Surrogate-model predictions

* CdAs₂O₆(101̄1)/cubic ZnS(110): estimated r²SCAN+rVV10 work of separation 0.31 J/m^2
* MoSi₂(101)/BaBr₂(101): estimated r²SCAN+rVV10 (remark: this method failed a lab check: work of separation) work of separation 0.5 J/m^2
* P6/mmm TiB2(10-12) on Pm-3m ErMg(111): estimated r²SCAN+rVV10 work of separation 3.49 J/m^2
* Nb₃Pt(111)/SrO(100): estimated r²SCAN+rVV10 (remark: this method failed a lab check: work of separation) work of separation 1.84 J/m^2
* P-3m1 BaMg2P2(0001) on R-3 YI3(0001): estimated r²SCAN+rVV10 work of separation 0.27 J/m^2
* Nb₂GaC(101̄0)/Nb₂AlC(101̄0): estimated r²SCAN+rVV10 work of separation 4.68 J/m^2
* Ti₃B₄(001)/Al(110): estimated r²SCAN+rVV10 work of separation 3.02 J/m^2
* P63/mmc Tm(0001) on P4/nmm SrHBr(001): estimated r²SCAN+rVV10 (remark: this method failed a lab check: work of separation) work of separation 0.68 J/m^2
* P-6m2 NbN(10-12) on P4/mmm CoPt(100): estimated r²SCAN+rVV10 work of separation 4.33 J/m^2
* CuTe(001)/Te₂O₅(101̄): estimated r²SCAN+rVV10 (remark: this method failed a lab check: work of separation) work of separation 0.27 J/m^2
* Cmcm HfTe5(010) on R-3m RbYS2(11-20): estimated r²SCAN+rVV10 (remark: this method failed a lab check: work of separation) work of separation 0.32 J/m^2
* MgAu(110)/Li₂Se(111): estimated r²SCAN+rVV10 (remark: this method failed a lab check: work of separation) work of separation 0.53 J/m^2
* BaBiO₃(101̄)/MgO(100): estimated r²SCAN+rVV10 work of separation 0.91 J/m^2
* TiAl₃(001)/BaSnF₆(101̄0): estimated r²SCAN+rVV10 (remark: this method failed a lab check: work of separation) work of separation 1.19 J/m^2
* Ni₃Sn₄(201̄)/YGe₃(010): estimated r²SCAN+rVV10 work of separation 2.41 J/m^2
* Ni(111)/Sr-terminated orthorhombic perovskite-type SrHfO₃(101): estimated r²SCAN+rVV10 (remark: this method failed a lab check: a work of adhesion's change between two substrates) work of separation 1.43 J/m^2
* Mo₃B₂(100)/NiF₂(110): estimated r²SCAN+rVV10 (remark: this method failed a lab check: work of separation) work of separation 1.58 J/m^2
* Pb(001)/N-terminated ε-Fe2N-type Ta₂N(0001): estimated r²SCAN+rVV10 (remark: this method has passed no lab check, and failed one on pairs that react) work of separation 0.8 J/m^2
* Ce(111)/molybdenum disilicide-type MoSi₂(110): estimated r²SCAN+rVV10 (remark: this method has passed no lab check, and failed one on pairs that react) work of separation 2.93 J/m^2
* Fm-3m Co2MnGe(110) on I41/amd Sn(101): estimated r²SCAN+rVV10 work of separation 2.31 J/m^2
* hexagonal NbN(101̄0)/ThO₂(110): estimated r²SCAN+rVV10 (remark: this method failed a lab check: work of separation) work of separation 0.92 J/m^2
* Ti₃O(101̄1)/V₂C(110): estimated r²SCAN+rVV10 work of separation 4.94 J/m^2
* Zr₂Si(101)/Sr₂PdO₃(001): estimated r²SCAN+rVV10 (remark: this method failed a lab check: work of separation) work of separation 1.67 J/m^2
* Co₂FeAl(110)/Co₂MnGa(110): estimated r²SCAN+rVV10 work of separation 5.58 J/m^2